Crystal; Symmetry; Theory; Result
triclinic GaTiRbPSe₅S₂; P1̄; ML-r2SCAN+rVV10; hole effective mass 3.6 m_0
monoclinic Tl₄S₃; P2₁/c; ML-r2SCAN+rVV10; hole effective mass 0.70 m_0
monoclinic InFeCuO₄; P2/m; ML-r2SCAN+U; hole effective mass 2.76 m_0
Cu2NOF5; R3; ML-r2SCAN+rVV10; hole effective mass 12.7 m_0
monoclinic CH₈CuN₂O₅P₂; C2/c; ML-r2SCAN+rVV10; hole effective mass 12.6 m_0
cubic RhSnNa₃S₅; F4̄3m; ML-r2SCAN meta-GGA; hole effective mass 2.41 m_0
triclinic NiCs₆Ge₂S₈; P1̄; ML-r2SCAN+rVV10; hole effective mass 21.3 m_0
La2AlGaMo2O12; C2/m; ML-r2SCAN meta-GGA; hole effective mass 4.4 m_0
Ca8H2As4O; I4/mmm; ML-r2SCAN meta-GGA; hole effective mass 0.70 m_0
C4H12N6O4S2; C2/c; ML-r2SCAN+rVV10; hole effective mass 6.2 m_0
RbNiBr3; P63/mmc; ML-r2SCAN+U+rVV10; hole effective mass 1.94 m_0
orthorhombic Nd₃SbO₇; Cmcm; ML-r2SCAN meta-GGA; hole effective mass 1.74 m_0
Tl2VTe3; P-1; ML-r2SCAN+rVV10; hole effective mass 1.32 m_0
triclinic PtHoLiSr₂Br₂O₅; P1̄; ML-r2SCAN meta-GGA; hole effective mass 3.10 m_0
monoclinic ordered Sc₀.₂₅Al₀.₇₅N; Pm; ML-r2SCAN meta-GGA; hole effective mass 2.64 m_0
orthorhombic Ag₂Si₂O₅; Pbcm; ML-r2SCAN meta-GGA; hole effective mass 5.0 m_0
CsRuF4; C2/c; ML-r2SCAN meta-GGA; hole effective mass 8.1 m_0
monoclinic AgSe₂; Cc; ML-r2SCAN meta-GGA; hole effective mass 0.89 m_0
orthorhombic Zn₁₂H₁₂NaO₁₂Sm; C222₁; ML-r2SCAN+rVV10; hole effective mass 2.77 m_0
orthorhombic MgCeRa₂S₅; Cmc2₁; ML-r2SCAN meta-GGA; hole effective mass 2.16 m_0
tetragonal C₉H₆Br; I4₁/a; ML-r2SCAN+rVV10; hole effective mass 5.2 m_0
BaZnSi3Te8; P21/c; ML-r2SCAN meta-GGA; hole effective mass 1.13 m_0
rhombohedral OsBa₂Cu₃O₆; R3̄c; ML-r2SCAN meta-GGA; hole effective mass 5.3 m_0
orthorhombic BiCl₃; P2₁2₁2₁; ML-r2SCAN+rVV10; hole effective mass 4.0 m_0
rhombohedral LuYBr₂O₂; R3̄m; ML-r2SCAN meta-GGA; hole effective mass 1.44 m_0
monoclinic Ge₄O₃Se₅; P2; ML-r2SCAN meta-GGA; hole effective mass 2.03 m_0
orthorhombic BePoO₃; Ibam; ML-r2SCAN, averaged at 300 K, over all directions; direction-averaged hole mass 1.53 m_0
orthorhombic Ba₄Si₂O₇(OH)₂·H₂O; Imm2; ML-r2SCAN meta-GGA; hole effective mass 3.9 m_0
tetragonal V₂Mg₂SrO₈; I4₁cd; ML-r2SCAN meta-GGA; hole effective mass 8.2 m_0
orthorhombic Cr₂AlYSr₂O₇; Ima2; ML-r2SCAN+U; hole effective mass 2.49 m_0
orthorhombic AlMnYO₅; Pbam; ML-r2SCAN+U; hole effective mass 3.9 m_0
hexagonal Ta₃Sc₂MgBO₁₀; P6̄; ML-r2SCAN meta-GGA; hole effective mass 2.26 m_0